Predictions of a model fitted to DFT:

Q: What does ML-DFT (r2SCAN) give for ZnGa3 (Pnma)?
A: The interband ε2 (5 eV) is 2.22.

Task: estimate the ML-DFT (r2SCAN) result for tetragonal Zn3Ni21Ag2Ir9Rh (#123).
Answer: interband ε2 (5 eV) 5.44

Q: What does ML-DFT (r2SCAN) give for rhombohedral Sn3Ir2Te3 (#148)?
A: The distance to the next valence band is 0.733 eV.

Q: What does ML-DFT (r2SCAN) give for Pt3Zn2Sn2 (R3m)?
A: The colour CIELAB (L*) is 79.8.

Task: estimate the ML-r2SCAN+rVV10 result for orthorhombic Zr3AgS (#63).
Answer: cohesive energy 5.61 eV/atom

Task: estimate the ML-DFT (r2SCAN) result for a (100) slab of orthorhombic Nd3O2Sn7 (#65).
Answer: tensile surface stress averaged over directions 0.86 N/m

Task: estimate the ML-DFT (r2SCAN) result for orthorhombic Sr2MoO5 (#33).
Answer: zero point energy 60.6 meV/atom

Q: What does ML-DFT (r2SCAN) give for Eu2Ac2S5 (P-1)?
A: The lead of parallel spins over the best other order is 0 meV per magnetic atom.